ML estimates for known or invented materials (not simulated directly).

crystal; space group; system; functional; result
orthorhombic Na4PoO4; Cmcm; -; ML-DFT (r2SCAN); effective mass (holes) 5.7 mₑ
cubic TlK2AsF6; Fm-3m; -; ML-DFT (r2SCAN); effective mass (holes) 0.42 mₑ
monoclinic V6H10FeO6; C2/c; -; ML-r2SCAN+U+rVV10; effective mass (holes) 9.2 mₑ
monoclinic Zn2AgNaBr6; Cm; -; ML-r2SCAN+rVV10; effective mass (holes) 2.45 mₑ
triclinic P6H13N3O2S; P-1; -; ML-r2SCAN+rVV10; effective mass (holes) 6.2 mₑ
orthorhombic InLaS2; Pmc21; -; ML-r2SCAN+rVV10; effective mass (holes) 0.43 mₑ
rhombohedral CGeO3; R-3; -; ML-HSE06 with spin-orbit coupling where it matters, averaged at 300 K, over all directions; average hole effective mass (HSE06) 1.08 mₑ
Mg5CaS6; C2/m; -; ML-DFT (r2SCAN); effective mass (holes) 0.97 mₑ
Mn2CrTeS2; Ibam; -; ML-DFT (r2SCAN); effective mass (holes) 2.12 mₑ
C4H12Cl4Se2Mo; P21/c; -; ML-r2SCAN+rVV10; effective mass (holes) 7.2 mₑ
TlBi4In7S18; P63mc; -; ML-DFT (r2SCAN); effective mass (holes) 2.36 mₑ
trigonal V2Zn4O9; P-3c1; -; ML-DFT (r2SCAN); effective mass (holes) 1.84 mₑ
orthorhombic Ca10SiGe3N12; P2221; -; ML-DFT (r2SCAN); effective mass (holes) 3.5 mₑ
Sb4Te3O3; P21/c; -; ML-r2SCAN+rVV10; effective mass (holes) 0.47 mₑ
monoclinic YTlCs2I6; P21/c; -; ML-r2SCAN+rVV10; effective mass (holes) 1.11 mₑ
orthorhombic PbCuPaRaS5; Cmc21; -; ML-DFT (r2SCAN); effective mass (holes) 1.42 mₑ
monoclinic AuLa2Rb3S4; P21/m; -; ML-DFT (r2SCAN); effective mass (holes) 1.34 mₑ
monoclinic Ce2TlCs3Te6; C2/m; -; ML-r2SCAN+rVV10; effective mass (holes) 2.30 mₑ
K2TiCl5F; I4mm; -; ML-r2SCAN+rVV10; effective mass (holes) 1.61 mₑ
Ba3Sr2I10; C222; -; ML-DFT (r2SCAN); effective mass (holes) 2.36 mₑ
cubic GaRbFr2Cl6; Fm-3m; -; ML-r2SCAN+rVV10; effective mass (holes) 3.5 mₑ
Rb2Ge3Br8; C2/m; -; ML-r2SCAN+rVV10; effective mass (holes) 5.0 mₑ
BaLaCoSe3; C2/c; -; ML-r2SCAN+rVV10; effective mass (holes) 3.6 mₑ
triclinic La2AlSiAgSe7; P-1; -; ML-DFT (r2SCAN); effective mass (holes) 1.42 mₑ
monoclinic C16H13ClN2O3; Cc; -; ML-r2SCAN+rVV10; effective mass (holes) 10.9 mₑ
monoclinic Mg4CaRa14Te12Se7; P21/c; -; ML-r2SCAN+rVV10; effective mass (holes) 1.74 mₑ
BaY2ZrTe6; Pca21; -; ML-r2SCAN+rVV10; effective mass (holes) 0.46 mₑ
cubic Gd2Si2O7; Fd-3m; -; ML-DFT (r2SCAN); effective mass (holes) 2.32 mₑ
monoclinic Os2LiRbO8; C2/m; -; ML-DFT (r2SCAN); effective mass (holes) 18.3 mₑ
triclinic SrScO4Al; P-1; -; ML-DFT (r2SCAN); effective mass (holes) 4.4 mₑ
monoclinic AlIn3Cs4S8; Cc; carriers: holes; ML-HSE06 with spin-orbit coupling where it matters, averaged at 300 K, over all directions; average hole effective mass (HSE06) 5.6 mₑ
orthorhombic K3VBr6·4H2O; Immm; -; ML-r2SCAN+U; effective mass (holes) 7.0 mₑ